Rough figures, taken from calculations and perturbed at random.

Using approximate HSE06, we find that the Eb for neutral defects (positive means attraction) for a La-on-Zr substitution neighboring a Mg-on-Hf substitution in HfZrO4 (hafnium zirconium oxide) (Pc, ordered alloy) (remark: the host may rearrange around La_Zr–Mg_Hf(0); the host may rearrange around Mg_Hf(0)) is about 1.36 eV.
Within approximate HSE06, the Eb for neutral defects (positive means attraction) for an Al-on-Sc substitution neighboring a N-on-O substitution in cubic O3Sc2 (Ia-3) comes to about 0.24 eV.
Within approximate HSE06, the Eb for neutral defects (positive means attraction) for a Hf-on-Si substitution neighboring K at an interstitial site in α-quartz O2Si (remark: the host may rearrange around Hf_Si–K_i(0)) comes to 0.86 eV.
Evaluating the Eb for neutral defects (positive means attraction) for a F-on-O substitution neighboring an O vacancy in α-quartz GeO2 (P3_121) with approximate HSE06 gives 0.86 eV.
As for a Cl-on-O substitution neighboring an O vacancy in Cu2O (copper oxide) (Pn-3m), the Eb for neutral defects (positive means attraction) with approximate HSE06 comes out at 0.1 eV.
Evaluating the Eb for neutral defects (positive means attraction) for a N substitutional neighboring a monovacancy in cubic diamond (C) with approximate HSE06 gives 4.67 eV.
For a native O interstitial neighboring a native O interstitial in m-O2Zr (remark: O_i–O_i(0) is lower with its parts further apart), the Eb for neutral defects (positive means attraction) expected from approximate HSE06 is -0.2 eV.
Here the Eb for neutral defects (positive means attraction) for an O-on-N substitution neighboring a Ti-on-Al substitution in wurtzite AlN (P6_3mc) is given by approximate HSE06 as about 1.64 eV.
Modelling an Al-on-Ti substitution neighboring a Ga-on-Ti substitution in rutile O2Ti (remark: sensitive to the host's soft mode) with approximate HSE06, one finds that the Eb for neutral defects (positive means attraction) is 0.87 eV.
For a N-on-O substitution neighboring a N-on-O substitution in baddeleyite (O2Zr), the Eb for neutral defects (positive means attraction) expected from approximate HSE06 is 1.9 eV.
Estimated Eb for neutral defects (positive means attraction) for an Al-on-Si substitution neighboring a S-on-O substitution in alpha-quartz O2Si (P3_221) (approximate HSE06): about 1.82 eV.
Approximate HSE06 predicts the Eb for neutral defects (positive means attraction) for a P-on-C substitution neighboring a Ti-on-Si substitution in 4H-CSi (P6_3mc) to be 1.0 eV.
For the Eb for neutral defects (positive means attraction) of a Mg-on-Si substitution neighboring a S-on-O substitution in α-quartz O2Si (remark: the host may rearrange around Mg_Si(0)), approximate HSE06 yields about 4.16 eV.
Turning to F on O's site next to interstitial O in alpha-Al2O3 (R-3c) (remark: F_O–O_i(0) has rearranged away from the named sites), the approximate HSE06 Eb for neutral defects (positive means attraction) amounts to about 5.0 eV.
